Neural-network predictions for real and hypothetical materials (not first-principles results)

Calculations on the Ni(001)–VN(001) interface with ML-r2SCAN+rVV10 (remark: this method failed a lab check) yield a W_sep of 2.81 J/m2.
Calculations on the Re(0001)–bixbyite-type In₂O₃(110) interface with ML-r2SCAN+rVV10 (remark: this method failed a lab check) yield a W_sep of 2.16 J/m2.
With ML-r2SCAN+rVV10, we obtain for the Pt(111)–ε-TaN-type TaN(112̄0) interface (remark: this method failed a lab check) a W_sep of 2.63 J/m2.
With ML-r2SCAN+rVV10, we obtain for the Pb(001)–ZrSi(210) interface (remark: this method failed a lab check) a W_sep of 1.24 J/m2.
With ML-r2SCAN+rVV10, we obtain for the Cr(110)–AlN(101̄0) interface (remark: this method failed a lab check) a W_sep of 2.84 J/m2.
With ML-r2SCAN+rVV10, we obtain for the Cr(110)–MoSi₂(110) interface (remark: this method failed a lab check) a W_sep of 4.38 J/m2.
With ML-r2SCAN+rVV10, we obtain for Pd(001) on Ta-ended Ta2AlC(0001) (211 MAX structure) (remark: this method failed a lab check) a W_sep of 5.79 J/m2.
With ML-r2SCAN+rVV10, we obtain for the V(110)–ReB₂(112̄0) interface (remark: this method failed a lab check) a W_sep of 6.03 J/m2.
With ML-r2SCAN+rVV10, we obtain for CuZn(110) on Ti2N(101) (anti-rutile structure) (remark: this method failed a lab check) a W_sep of 2.74 J/m2.
With ML-r2SCAN+rVV10, we obtain for Pb(001) on V2O5(001) (shcherbinaite structure) (remark: this method failed a lab check) a W_sep of 0.72 J/m2.
Calculations on Ni(001) on CaTiO3(001) (orthorhombic perovskite structure) with ML-r2SCAN+rVV10 (remark: this method failed a lab check) yield a W_sep of 1.58 J/m2.
Calculations on the TiAl(101)–Bi₂O₃(1̄01) interface with ML-r2SCAN+rVV10 (remark: this method failed a lab check) yield a W_sep of 2.63 J/m2.
With ML-r2SCAN+rVV10, we obtain for the Mo(110)–corundum-type In₂O₃(112̄0) interface (remark: this method failed a lab check) a W_sep of 3.19 J/m2.
Calculations on the Li(110)–HfSi(111) interface with ML-r2SCAN+rVV10 (remark: this method failed a lab check) yield a W_sep of 1.87 J/m2.
Calculations on the In(101)–Mo-terminated Mo₃Si(110) interface with ML-r2SCAN+rVV10 (remark: this method failed a lab check) yield a W_sep of 2.92 J/m2.
Calculations on the Rh(001)–TiAl-terminated Ti₃AlN(001) interface with ML-r2SCAN+rVV10 (remark: this method failed a lab check) yield a W_sep of 5.43 J/m2.
Calculations on CuZn(110) on WO3(010) (monoclinic tungsten trioxide structure) with ML-r2SCAN+rVV10 (remark: this method failed a lab check) yield a W_sep of 0.67 J/m2.
Calculations on Ru(0001) on SrO(001) (rock salt structure) with ML-r2SCAN+rVV10 (remark: this method failed a lab check) yield a W_sep of 0.97 J/m2.
Calculations on Mo(110) on SiC(110) (zinc blende structure) with ML-r2SCAN+rVV10 (remark: this method failed a lab check) yield a W_sep of 4.13 J/m2.
Calculations on TiN(001) on HfO2(101) (tetragonal zirconia structure) with ML-r2SCAN+rVV10 (remark: this method failed a lab check) yield a W_sep of 1.44 J/m2.
Calculations on the Nb(110)–OsO₂(110) interface with ML-r2SCAN+rVV10 (remark: this method failed a lab check) yield a W_sep of 4.70 J/m2.
With ML-r2SCAN+rVV10, we obtain for Li(110) on Nb2O5(100) (B-type pentoxide structure) (remark: this method failed a lab check) a W_sep of 2.42 J/m2.
Calculations on the NiAl(110)–La₂O₃(0001) interface with ML-r2SCAN+rVV10 (remark: this method failed a lab check) yield a W_sep of 1.10 J/m2.
With ML-r2SCAN+rVV10, we obtain for the Ag(001)–GaPO₄(011̄2) interface (remark: this method failed a lab check) a W_sep of 0.72 J/m2.
With ML-r2SCAN+rVV10, we obtain for the TiAl(101)–K-terminated KMgF₃(001) interface (remark: this method failed a lab check) a W_sep of 0.36 J/m2.
Calculations on the TiN(001)–LiYF₄(112) interface with ML-r2SCAN+rVV10 (remark: this method failed a lab check) yield a W_sep of 0.65 J/m2.
Calculations on the Pt(111)–Zr-terminated Zr₂SnC(0001) interface with ML-r2SCAN+rVV10 (remark: this method failed a lab check) yield a W_sep of 5.87 J/m2.
Calculations on the Ce(001)–Mo-terminated MoC(0001) interface with ML-r2SCAN+rVV10 (remark: this method failed a lab check) yield a W_sep of 3.26 J/m2.
With ML-r2SCAN+rVV10, we obtain for the Zr(0001)–corundum-type Al₂O₃(011̄2) interface (remark: this method failed a lab check) a W_sep of 2.13 J/m2.
With ML-r2SCAN+rVV10, we obtain for the Be(0001)–PbF₂(111) interface (remark: this method failed a lab check) a W_sep of 0.69 J/m2.
With ML-r2SCAN+rVV10, we obtain for the Pt(001)–CaF₂(110) interface (remark: this method failed a lab check) a W_sep of 0.61 J/m2.
Calculations on the Ca(001)–Ni₂Si(210) interface with ML-r2SCAN+rVV10 (remark: this method failed a lab check) yield a W_sep of 2.32 J/m2.